# A fitted model's guesses (not calculations)

Q: What does ML-HSE06 give for Fe on Ga's site in Ga2S3 in Cc (remark: further charges may be stable)?
A: The (0/-1) thermodynamic transition level above the valence band edge is 1.08 eV.

Q: What does ML-r2SCAN give for amorphous iron-zirconium-boron (59 at.% Fe, 15 at.% Zr and 26 at.% B) (remark: a learned potential made the glass)?
A: The formation energy is -0.08 eV atom⁻¹.

Q: What does ML-r2SCAN give for amorphous iron-zirconium-boron (55 at.% Fe, 14 at.% Zr and 31 at.% B) (remark: a learned potential made the glass)?
A: The formation energy is -0.10 eV atom⁻¹.

Q: What does ML-r2SCAN give for CuV2O6 in P21/c?
A: The rigidity modulus is 35.3 GPa.